Machine-learning estimates, not calculations

crystal	system	method	remark	result
α-Al2O3	Zr_Al-Cu_i pair	ML-HSE06	shallow levels aren't counted	(+3/+2) level measured from the valence band maximum 2.16 eV
monoclinic HfO2	nearest-neighbor pair of a N_i interstitial and an extra, interstitial copper atom	ML-estimated HSE06	shallow levels aren't counted	transition level above valence band (+5/+4) 0.53 eV